Approximate values from a learned model for real and hypothetical materials (not simulated directly)

## trigonal AuPd₂Sn₄Ag₂Sr in P-31c
ML-r2SCAN+rVV10 results
bare plasma frequency ω_pl: 4.95 eV